Estimated by a model fitted to DFT

estimated HSE06 run on zinc-blende GaAs, interstitial Y, q = +3 finished: rate-limiting migration barrier = 1.72 eV
ML-predicted HSE06 run on cubic BAs, Na at a B site next to Nb at a B site finished: binding energy (positive if they attract) (Na_B(0) + Nb_B(+1) → Na_B–Nb_B(+1)) = 1.15 eV
ML-HSE06 run on cubic Y2O3, substitutional C on the Y site in the first coordination shell of the K_Y substitutional defect finished: binding energy (positive if they attract) (C_Y(+2) + K_Y(+1) → C_Y–K_Y(+3)) = 1.43 eV
ML-predicted HSE06 run on 4H-SiC, B on Si's site next to Bi on Si's site finished: binding energy (positive if they attract) (Fermi level at the conduction band's bottom) = 0 eV
ML-HSE06 run on bulk hexagonal BN, complex of N at a B site and a Fe_i interstitial finished: binding energy associated with N_B(-1) + Fe_i(0) → N_B–Fe_i(-1) = 3.12 eV
ML-HSE06 run on wurtzite AlN, Sr_Al-Cr_i complex (remark: shallow levels aren't counted) finished: +2/+1 charge-state transition energy above the VBM = 1.09 eV
estimated HSE06 run on HfSiO4 (space group I41/amd), beryllium in place of one hafnium atom next to phosphorus replacing an oxygen atom (remark: shallow levels aren't counted) finished: ε(+5/+3) − E_V = 1.04 eV
surrogate r2SCAN run on LaAlO3 (space group R-3c), Pd_int [+3], rhombohedral finished: migration barrier = 2.33 eV
estimated HSE06 run on monoclinic HfO2 (space group P21/c), Si_Hf-K_i pair finished: equilibrium binding energy at mid-gap = 0.9 eV
ML-HSE06 run on zinc-blende ZnS, nearest-neighbor pair of germanium replacing a zinc atom and fluorine on the sulfur site (remark: shallow levels aren't counted) finished: transition level above valence band (+3/+1) = 0.78 eV
ML-HSE06 run on alpha-quartz SiO2 (space group P3221), complex of Y at a Si site and interstitial O finished: pair binding energy at total charge 0 = 1.9 eV
ML-estimated HSE06 run on Si3N4, interstitially diffusing Pt, q = +1, β-phase finished: migration enthalpy = 0.54 eV